Estimated by a model fitted to DFT

{"compound": "zinc-blende BN(110)/ferroelectric orthorhombic HfO2(110) interface", "method": "surrogate r2SCAN+rVV10", "work of separation [J/m²]": 2.58}
{"compound": "cubic HfRu(110)/trigonal Sm2O2S(0001) interface", "method": "surrogate r2SCAN+rVV10", "remark": "this method failed a lab check: work of separation", "work of separation [J/m²]": 2.18}
{"compound": "orthorhombic Pd2B(101)/cubic Nb3Pt(110) interface", "method": "surrogate r2SCAN+rVV10", "work of separation [J/m²]": 4.16}
{"compound": "hexagonal Ta2GaC(0001)/rutile-type RuO2(100) interface", "method": "surrogate r2SCAN+rVV10", "work of separation [J/m²]": 5.28}